{"compound": "Zn2PN3", "space_group": "Cmc21", "system": "(N_P + P_N) defect complex, charge: 0", "method": "ML-r2SCAN", "formation energy of a pair of neighbouring anti-site defects [eV]": 8.70}
{"compound": "K4NpO5", "space_group": "I4/m", "system": "neutral O vacancy, O-rich", "method": "ML-r2SCAN+U", "E_f [eV]": 4.17}